Learned estimates of DFT results for possibly hypothetical materials (not calculations):

Calculations on 1L GaS in contact with ZrN(100) with ML-r2SCAN+rVV10 with HSE06 band edges (remark: this method failed a lab check) yield a Schottky barrier Φ_n of 0.4 eV.

Calculations on La13Bi5As2Pt4 [I4/mmm] with ML-HSE06 yield an estimated band gap E_g of 0.0 eV.

Calculations on the N(O) defect in strontium calcium lead oxide SrCa3PbO5 [P21] with ML-r2SCAN with HSE06 band edges (remark: further charges may be stable) yield a (0/-1) level relative to the valence band maximum of 0.9 eV.

Calculations on SrZn6Hf [P-6m2] with ML-r²SCAN yield an estimated band gap E_g of 0.0 eV.